Estimated by a model fitted to DFT

crystal; space group; case; functional; result
Al2O3; R-3c; mobile interstitial C in the +2 charge state, corundum; ML-HSE06; diffusion barrier 3.12 eV
ZrO2; -; diffusing Na interstitials with charge +1, monoclinic; surrogate r2SCAN; long-range migration barrier 2.34 eV
SiC; F-43m; Bi_Si + V_Si complex carrying total charge +2, 3C; surrogate r2SCAN; kinetic barrier to long-range diffusion 6.67 eV
LiTaO3; R3c; As migration by the vacancy mechanism, rhombohedral, on O's site, paired with a vacancy of O, charge +1; ML-r2SCAN; rate-limiting migration barrier 2.4 eV
CaF2; -; interstitial Hf atoms, q = +4, fluorite-type; surrogate HSE06; migration energy 2.98 eV